These calculated values have been blurred a little, so none is exact.

Approximate r2SCAN predicts the solute-vacancy binding energy (positive if they attract) for vacancy-assisted diffusion of substitutional In on Ag sites in Ag (Fm-3m, fcc) to be about 0.1 eV.
[approximate r²SCAN+rVV10 with HSE06 band edges] The valence offset (film less substrate) for the tetragonal barium calcium tungstate (001)/tetragonal AlInP2(100) [zincblende (110)] heterointerface is -2.5 eV.
In approximate r2SCAN, the upper bound on the migration barrier (in all three dimensions) associated with vacancy-assisted diffusion of substitutional La on Al sites in AlN (P63mc, wurtzite, -3 charge state) is about 3.55 eV.
The short answer is that the approximate HSE06 binding energy (positive if they attract) (between neutral defects) for a V_Ti-H_i pair in antiferrodistortive SrTiO3 (remark: sensitive to the host's soft mode; the perfect host can distort, which the reference lacks; the host may rearrange around v_Ti–H_i(0); the host may rearrange around v_Ti(0); v_Ti can rearrange into a lower defect) is 3.18 eV.
Checked the approximate dielectric-dependent hybrid+SOC electron barrier from the first layer into the second for the lead hafnate/lead metastannate heterojunction grown on PbHfO3(001) (remark: this method failed a lab check: barrier for electrons) and got -0.69 eV.
In this work, the transition level above valence band (+1/0) for a Ga_As-Sn_Ga pair in zinc-blende GaAs (remark: Ga_As–Sn_Ga(+1) can rearrange into a lower defect; Ga_As–Sn_Ga(0) can rearrange into a lower defect) at the approximate HSE06 level is about -0.61 eV.
